A machine-learned model estimated all of the following values to approximate the stated functional; they are not calculations or measurements. Some random noise has been added.

The ML-estimated HSE06 data give the complex binding energy (sum of the two neutral formation energies minus that of the neutral pair) for interstitial Na and the Sc_i defect in adjacent positions in the SiGe, ordered as zinc blende (the real alloy is random) lattice as 0.7 eV.
The ML-estimated HSE06 defect-pair binding energy for the Mn-on-Si substitution in the first coordination shell of Y at a site normally held by Si in Si (Fd-3m) (remark: all defects neutral) is 2.20 eV.
The ML-estimated HSE06 functional places the neutral-pair binding energy (positive when the pair is more stable than its separate neutral parts) for SiGe (F-43m) containing an extra Co atom between lattice sites and one Li atom in an interstitial position as nearest neighbours at 0.9 eV.
ML-estimated HSE06 puts the defect-defect binding energy for silicon containing the Y-on-Si substitution and Mg substituting for Si as nearest neighbours (remark: all defects neutral) at 2.6 eV.
Next is the H-on-Si substitution next to interstitial W in silicon (remark: all defects neutral), where ML-estimated HSE06 puts the pairwise binding energy at about 2.7 eV.
The ML-estimated HSE06 result for the interstitial binding energy (relative to the existing neutral cluster and a distant neutral interstitial, positive if bound) of silicon containing the vanadium interstitial attached to a complex of one vacancy and three Zn on adjoining lattice sites is 2.01 eV.
In the ML-estimated HSE06 description of the Au-on-Ge substitution directly beside In occupying one Ge site in SiGe, ordered as zinc blende (the real alloy is random), the pair stabilization energy (energy saved by combining two neutral defects into a neutral complex) is 0.6 eV.
The table lists the ML-estimated HSE06 binding energy (cost of moving the two defects far apart, all species neutral) for the nearest-neighbour configuration of the V_Ge defect and C at a site normally held by Si in SiGe as -0.2 eV.
Based on ML-estimated HSE06, the defect-pair binding energy (all species neutral, positive for attraction) for a single Cu atom replacing Si as a nearest neighbour of substitutional Sn on the Si site in SiGe, ordered as zinc blende (the real alloy is random) is estimated at about 0.1 eV.
With exchange and correlation described by ML-estimated HSE06, the neutral complex binding energy for the nearest-neighbour pair of Ba on the Ge sublattice and an extra Cr atom between lattice sites in Ge (Fd-3m) is 2.3 eV.
The ML-estimated HSE06 value of the pairing energy (isolated neutral defects minus neutral pair, positive if bound) for the nearest-neighbour pair of the S_Si substitutional defect and substitutional Ni on the Si site in SiGe is 1.9 eV.
If you need the neutral-pair binding energy for a single Ba atom replacing Ge directly beside one Fe atom in place of a host Ge atom in Ge (Fd-3m), ML-estimated HSE06 gives about 1.52 eV.
According to ML-estimated HSE06, the pair stabilization energy (energy saved by combining two neutral defects into a neutral complex) for the 1NN complex of one Te atom in place of a host Si atom with an interstitial Nb atom in Si equals 0.6 eV.
Next is a single Pd interstitial and one Ni atom in an interstitial position side by side in Ge, where ML-estimated HSE06 puts the pair binding energy (energy of the isolated neutral defects minus that of the neutral pair) at 0.8 eV.
